{"formula": "Pd2In", "sg": "Pnma", "case": "neutral In vacancy, In-rich", "xc": "ML-r²SCAN", "formation energy [eV]": 2.41}